Crystal & Space group & System & Functional & Remark & Result \\
\hline
PtSbS & No. 198 & - & ML-r²SCAN & - & free-carrier plasma frequency 2.86 eV \\
amorphous Zn0.7Hf0.3O1.3 on Ge & - & - & ML-r2SCAN with hybrid band edges & a learned potential made the glass; this method failed a lab check & electron tunneling barrier 1.12 eV \\
Au2Cu3 & No. 123 & - & ML-r2SCAN+rVV10 & - & shear modulus of elasticity 37.0 GPa \\
Ca2MgSe3 & No. 189 & - & ML-HSEsol & - & ε∞ 5.36 \\
MgBa2TeO6(110) surface & No. 12 & - & ML-r²SCAN & - & ionization energy 4.31 eV \\
Ac3N2Cl3 & No. 63 & - & ML-HSE & - & estimated band gap 2.46 eV \\
IrLa2 & No. 225 & - & ML-r²SCAN & - & shear modulus of elasticity 13.9 GPa \\
SrLa4N5 & Immm & - & ML-GGA-PBEsol & - & bulk modulus B 112 GPa \\
Sn4PrLa3O14(10-14) surface & No. 166 & - & ML-r²SCAN & 4f levels left out & ionization energy 5.44 eV \\
RhPbLiF6 & No. 25 & - & ML-r2SCAN+rVV10 & - & formation enthalpy -2.39 eV/atom \\
Pb3MgCs4I12 & No. 62 & - & ML-r2SCAN and r2SCAN+rVV10 & - & ε∞ 4.47 \\
junction between β-Ga2O3 and β-(Al0.75Ga0.25)2O3, strained to β-In0.5Ga1.5O3 (001) & - & - & an ML model of a dielectric-dependent hybrid + spin-orbit coupling & this method failed a lab check & conduction band discontinuity ΔEc (positive if higher in β-Al1.5Ga0.5O3) 1.18 eV \\
ZrGa2/InGaP2(001) Schottky contact & - & - & ML-r²SCAN & - & interfacial energy γ 0.40 J/m^2 \\
amorphous Ag71Hf29 oxynitride with 43% N & - & - & ML-r2SCAN+rVV10 & a learned potential made the glass & density 8.77 g/cm3 \\
NiFe3(101) surface & No. 123 & - & ML-r²SCAN & - & surface energy σ 2.52 J/m^2 \\
GaCo4Mn15 & No. 123 & neutral gallium vacancy defect, Ga-rich growth conditions & ML-r²SCAN & - & defect formation energy 2.34 eV \\
ordered Mg0.2Cd0.8O & No. 139 & - & ML-HSE & - & ε∞ 4.70 \\
amorphous Sn17S83 & - & - & ML-r2SCAN+rVV10 & a learned potential made the glass & energy of formation ΔEf -0.10 eV/atom \\
a-Se0.42As0.27Ge0.26Sb0.05 & - & - & ML-r²SCAN & a learned potential made the glass & static dielectric constant ε0 14.3 \\
Ni28Co3La3Ge9 & No. 115 & - & ML-r²SCAN & - & free-carrier plasma frequency 2.13 eV \\
Fr5Br2I3 & C2/m & - & ML-r2SCAN+rVV10 & - & effective mass of electrons 0.34 m0 \\
HfZn2/4H-SiC(0001) Schottky contact & - & - & ML-r2SCAN with HSE06 band edges & this method failed a lab check & Schottky barrier to the conduction band 0.99 eV \\
amorphous silicon barium oxynitride (Ba/(Si+Ba) = 0.45, N/(N+O) = 0.72) & - & - & ML-r2SCAN+rVV10 & a learned potential made the glass & elastic modulus 75 GPa \\
Co2TeS2(11-2) surface & No. 2 & - & ML-r2SCAN+rVV10 & - & surface energy σ 0.65 J/m^2 \\